Estimated by a model fitted to DFT

| Crystal | Method | Remark | Ideal work of separation (W_sep) [J m-2] |
|---|---|---|---|
| PaAs (100)/Pt2Si3 (10-10) | ML-predicted r2SCAN+rVV10 | - | 1.9 |
| Nb3Si2 (100)/platinum(II) sulfide (101) | ML-predicted r2SCAN+rVV10 | this method failed a lab check: work of separation | 3.57 |